ML estimates (not simulated directly).

crystal, symmetry, theory, result
CuHgZnAlTe4, I-4, ML-DFT (r2SCAN), ε_elec from r2SCAN 9.7
RbBa2ScAl6V2O18, R-3m, ML-DFT (r2SCAN), shear modulus 36.9 GPa